Estimates, from a fitted model

Columns: ML-estimated lattice part of the thermal conductivity [W m⁻¹ K⁻¹]; ML-estimated thermal conductivity [W/mK]; ML-estimated highest zone-centre phonon frequency [cm⁻¹]; ML-estimated modulus of rigidity [GPa]; ML-estimated temperature of fusion [K]
Rb$_3$N = 0.88 1.3 277 3.3 570
CoGe$_{0.1}$Sb$_2$Te$_{0.9}$ = 2.17 2.9 252 47 1100
Sb2Sr2Yb = 1.55 1.4 151 24 1700
BaGeAs$_2$ = 1.69 2.4 275 21 1300
Ca3GaAs3 = 1.72 1.8 278 31 1600
NaSTl = 1.00 0.9 241 10 810
PbS$_{0.78}$Se$_{0.22}$ = 1.44 1.5 82.6 29 1300
InSnTe3 = 0.76 0.56 196 13 830
ErSbPt = 3.08 3.2 164 57 2000
LuPbNi$_2$ (No. 225) = 2.84 15 200 40 1500
CrSb$_{0.87}$As$_{0.13}$ (No. 194) = 4.61 6.8 264 56 1300
BSe = 77 80 1045 36 1300
VGa$_3$ = 6.9 5.4 290 80 1200
GeTeP$_2$ = 4.35 3.6 398 21 860
InS$_{0.1}$Se$_{0.9}$ = 3.80 3.5 268 16 1100
Cu$_{0.007}$Bi$_2$Ag$_{0.003}$S$_3$ = 0.99 0.8 296 20 1000
MnPd$_8$ = 4.53 46 215 56 1700
Eu$_{0.8832}$Ca$_{0.0768}$Fe$_4$Sb$_{11.94}$ = 1.58 1.7 254 52 1200
Mo$_{0.81}$NiSb$_{0.98}$P$_{0.02}$ = 3.53 7.5 304 63 1400
AgPSe = 0.66 0.75 431 17 930
TaInSn = 3.06 11 212 49 1400
Pnma Ba2.9Ca0.1InAs3 = 0.85 0.78 211 22 1500
I-42m ZnGeCu2O4 = 3.15 3.3 724 31 1300
Gd2Cd3S6 = 2.00 1.4 325 24 1500